ML estimates for possibly hypothetical materials.

ML-r²SCAN with HSE06's shift predicts that amorphous Ge0.47Y0.3Al0.23O1.73 (remark: a learned potential made the glass; this method failed a lab check) has an estimated Tauc gap of 4.9 eV. ML-r²SCAN with HSE06's shift gives amorphous Mg0.54Si0.27Al0.19O1.36 (remark: a learned potential made the glass; this method failed a lab check) an estimated Tauc gap of 5.4 eV. ML-r²SCAN with HSE06's shift predicts that amorphous Te0.83Ga0.13As0.04 (remark: a learned potential made the glass; this method failed a lab check) has an estimated Tauc gap of 0.6 eV. ML-r²SCAN with HSE06's shift gives amorphous Al48Y35La17 oxynitride with 90% N (remark: a learned potential made the glass; this method failed a lab check) an estimated Tauc gap of 3.2 eV. ML-r²SCAN with HSE06's shift gives amorphous aluminum hafnium silicon oxynitride (Al0.46Hf0.34Si0.2O0.76N0.674) (remark: a learned potential made the glass; this method failed a lab check) an estimated Tauc gap of 4.0 eV. ML-r²SCAN with HSE06's shift predicts that amorphous Si0.83Te0.14B0.03Ox (remark: a learned potential made the glass; this method failed a lab check) has an estimated Tauc gap of 4.8 eV. ML-r²SCAN with HSE06's shift gives amorphous Ga55Y37Si8 oxide (remark: a learned potential made the glass; this method failed a lab check) an estimated Tauc gap of 4.4 eV. ML-r²SCAN with HSE06's shift predicts that amorphous S0.81Se0.11Sn0.08 (remark: a learned potential made the glass; this method failed a lab check) has an estimated Tauc gap of 1.9 eV.